Source of all values: a machine-learned model estimating the named method's output, not calculations or measurements. Some random noise has been added.

The interfacial dopant segregation energy for one S atom in an interstitial position at the boundary between SiGe(110) and a film of YGa2 (remark: an idealized interface), according to ML-r2SCAN, is about -3.3 eV.
For an interface between Cr3Si and SiGe(001) containing a single Ru interstitial (remark: an idealized interface), the interfacial dopant segregation energy at the ML-r2SCAN level of theory is -2.84 eV.
The bulk-to-interface transfer energy (dopant energy at the best interface site minus that in the semiconductor) that ML-r2SCAN assigns to the Li interstitial at the buried interface of NbNi3-covered Si(001) (remark: an idealized interface) is -1.0 eV.
Q: What is the ML-r2SCAN interfacial segregation energy (energy at the preferred interface site, taking the semiconductor interior as zero) for Re (hcp) on SiGe(110) with an interstitial Co atom at the interface (remark: an idealized interface)? A: -2.57 eV.
When substitutional N on the Si site at the junction of TaB2 and SiGe(110) (remark: an idealized interface) is treated with ML-r2SCAN, the interface segregation energy (lowest-energy interface site minus semiconductor bulk site) is -2.5 eV.
With ML-r2SCAN, the solute segregation energy (energy with the dopant at its preferred interface site less that with it in the semiconductor) for an interstitial Zn atom at the interface of amorphous Zr0.8Sc0.2O1.9 on Ge(001) (remark: an idealized interface; a learned potential made the glass) is -1.9 eV.
Method: ML-r2SCAN; property: interface segregation energy (referenced to the dopant inside the semiconductor, negative if the best interface site attracts it); structure: Al on the Si sublattice at the interface of Nb3Rh on Si(110) (remark: an idealized interface); value: -1.6 eV.
If you need the dopant segregation energy (best interface site relative to the semiconductor interior, negative if the interface is preferred) for the B-on-Si substitution at the interface of Si(001) with an overlayer of Hf5Ge3 (remark: an idealized interface), ML-r2SCAN gives -0.9 eV.
ML-r2SCAN predicts the dopant segregation energy (best interface site relative to the semiconductor interior, negative if the interface is preferred) for an extra Cu atom between lattice sites at an interface site in the Ta2Si/Si(001) stack (remark: an idealized interface) to be -1.4 eV.
The ML-r2SCAN number for the minimum segregation energy (interface minus semiconductor interior, at the most favourable site) of the Pd interstitial where Al meets SiGe(110) (remark: an idealized interface) is about -2.6 eV.
Entry for interstitial Mn at the interface that Si(110) forms with RuO2 (remark: an idealized interface): ML-r2SCAN segregation energy (energy change on moving the dopant from inside the semiconductor to its most stable interface site) = about -0.1 eV.
System: interstitial Co at the amorphous Al0.5Ca0.5O0.91N0.23/Si3Ge(001) interface (remark: an idealized interface; a learned potential made the glass); functional: ML-r2SCAN; interfacial segregation energy: -0.65 eV.
In this work, the interfacial segregation energy for an interstitial S atom in the interfacial region of Y5Ge3/Ge(111) (remark: an idealized interface) at the ML-r2SCAN level is about -5.8 eV.
Q: What is the ML-r2SCAN interfacial segregation energy for Zn substituting for Ge placed at the Sb (arsenic type)-on-Ge(110) interface (remark: an idealized interface)? A: -0.56 eV.
